# Approximate values from a learned model

When a neutral vacant Cu site in NbTl₇Cu₂₁S₂₃ in R3, no. 146 (under copper-rich conditions) is calculated with ML-r2SCAN, the E_f is 0.4 eV.

We ran ML-r2SCAN on a dilute solid solution of antimony in Hf in P6₃/mmc, no. 194 and found that its heat of solution with respect to the pure elemental solute is -0.9 eV.

We ran ML-r2SCAN+rVV10 on SrAs2Se4 in P1 and found that its bulk modulus B is 22 GPa.

We ran ML-RPBE on the (0 1 0) face of RuNiC₂ in Amm2, no. 38 and found that its DFT (RPBE) adsorption energy for H* is -0.5 eV.

When As at the Se position in Rb₄Th₂(P₂Se₆)₃ in P1̄, no. 2 is calculated with ML-r2SCAN+rVV10 with HSE06 band edges (remark: further charges may be stable), the (+/0) thermodynamic transition level above the valence band edge is 0.8 eV.

We ran an ML model of a learned potential on melt-quenched amorphous 47.3SiO₂–19.8Al₂O₃–19.1Sc₂O₃–13.7Y₂O₃ (mol%) and found that its ρ is 3.4 g cm⁻³.

When HfPd2Rh in Fm-3m is calculated with ML-r2SCAN, the ω_p is 4.2 eV.

When the ZrSe₂ monolayer/ZrTe₂ interface is calculated with ML-r2SCAN+rVV10 with HSE06 band edges (remark: this method failed a lab check), the Schottky barrier height for electrons is 0.3 eV.